Output of a DFT surrogate for possibly hypothetical materials:

ML-r2SCAN meta-GGA run on Ge (space group I41/amd), dilute Ir solute finished: dissolution energy from the elemental solute = -0.2 eV
ML-r2SCAN meta-GGA run on Ni (space group Fm-3m, #225), La as a dilute alloying solute finished: dissolution energy from the elemental solute = 2.2 eV
ML-r2SCAN meta-GGA run on Ga (space group Fm-3m), dilute Cr solute finished: dissolution energy from the elemental solute = 0.1 eV
ML-r2SCAN meta-GGA run on Ti (space group P6/mmm), dilute Sc solute finished: dissolution energy from the elemental solute = 0.4 eV
ML-r2SCAN meta-GGA run on Sn (space group I41/amd, #141), Ag as a dilute alloying solute finished: dissolution energy from the elemental solute = 0.4 eV
ML-r2SCAN meta-GGA run on Ir (space group P63/mmc), dilute Ga solute finished: dissolution energy from the elemental solute = -0.4 eV
ML-r2SCAN meta-GGA run on W (space group Im-3m, #229), Ni as a dilute alloying solute finished: dissolution energy from the elemental solute = 1.3 eV